Estimates, from a fitted model

For each compound: ML-estimated Young's modulus [GPa]; ML-estimated highest phonon frequency ω_max [cm⁻¹]; ML-estimated Debye temperature [K]; ML-estimated formation enthalpy [eV/at.]
Ti0.38W0.62C: 513, 710, 635, -0.49
Zr0.1Hf0.9S2: 64, 340, 234, -1.77
Ti0.942Fe1.802Cr0.1Mo0.156: 217, 370, 482, -0.23
Ti0.84Sm0.16C: 378, 720, 763, -0.83
Cu7Al16Ti6: 186, 390, 516, -0.39
Rh5Hg8: 99, 210, 197, -0.05
NaSi0.6Ge0.4: 31.1, 440, 284, -0.13
Ni0.6Ti0.4C0.91: 285, 880, 621, -0.31
Ti0.88V0.12N: 445, 620, 843, -1.72
Ti1.27Ni2Sn1.73: 157, 270, 345, -0.46
Fe0.96Ni0.04: 194, 310, 453, 0.02
NTiP0.3Ta0.7 (space group Im-3m): 376, 610, 526, -1.44
Sm4GeCd: 73, 160, 215, -0.50
Mn3AlZrN: 224, 550, 474, -0.64
Ni3P2Al18: 132, 400, 463, -0.32
DyO6 (space group #221): 41.5, 1300, 262, -1.06
V2Mn10Gd (space group #139): 173, 330, 391, -0.14
Ti2.06Ni2Sn0.94: 188, 320, 376, -0.51
PdCaO3: 197, 630, 491, -1.70
Ho0.94Y0.06PO4: 167, 1100, 507, -3.42
Ta0.7V0.3C: 505, 710, 637, -0.68
SnSb2O7: 234, 860, 506, -1.65
Sc2Zr: 81, 210, 316, -0.11
V0.43Ge3.57: 129, 290, 335, -0.02
Ti0.54Ta0.342Mn0.038V0.08C (space group Fm-3m): 477, 740, 695, -0.82
Ti3Si0.29Ge0.71C2: 317, 680, 730, -0.90
Co6Te16Si7: 48.2, 450, 195, -0.21
Sb3TaB2: 163, 580, 317, -0.18
Mn0.2Ti0.8C0.95: 434, 700, 871, -0.77
Zn10.63Fe0.702Ni1.638 (space group #217): 132, 270, 340, -0.15
Ca2NCl (calcium nitride chloride): 107, 430, 437, -1.81
Al0.95Sb0.05: 85, 330, 409, -0.05